Note: every value here is a machine-learned estimate of the named method's result; none was calculated or measured. Some random noise has been added.

For a system consisting of an extra Zn atom between lattice sites at the interface of amorphous AlO1.29N0.14 on Si(001) (remark: an idealized interface; a learned potential made the glass), the surrogate r2SCAN best-site segregation energy is -0.7 eV.
Here the pair binding strength (energy by which the neutral pair lies below its separate neutral constituents) for substitutional H on the Ge site with the Fe_i defect as its nearest neighbour in SiGe, ordered as zinc blende (the real alloy is random) is given by surrogate HSE06 as 3.3 eV.
Result for the first-neighbour pair formed by C at an interstitial site and substitutional Na on the Ge site in SiGe (F-43m), surrogate HSE06 level, neutral-state binding energy: 3.40 eV.
If surrogate HSE06 is used for the Mg_B substitutional defect and a single Ni atom replacing B in adjacent positions in the BAs lattice, the resulting binding energy (separated minus paired, all defects neutral) is 0.3 eV.
The segregation energy (negative when the best interface site is more stable than a site inside the semiconductor) that surrogate r2SCAN assigns to In at a site normally held by Ge at the buried interface of Lu3Si5 (AlB2 type with ordered vacancies)-covered Ge(110) (remark: an idealized interface) is -0.6 eV.
Surrogate r2SCAN puts the segregation energy (energy change on moving the dopant from inside the semiconductor to its most stable interface site) for the Ir2Si/Si(111) interface with Mo at an interstitial site (remark: an idealized interface) at -1.7 eV.
Turning to an interstitial Zr atom directly beside the Al_Hf substitutional defect in polar orthorhombic HfO2, the surrogate HSE06 pair binding strength (energy by which the neutral pair lies below its separate neutral constituents) amounts to 7.26 eV.
When the nearest-neighbour configuration of an interstitial N atom and an extra Co atom between lattice sites in bulk 2H-WSe2 is treated with surrogate HSE06, the pairing energy (isolated neutral defects minus neutral pair, positive if bound) is about 1.46 eV.
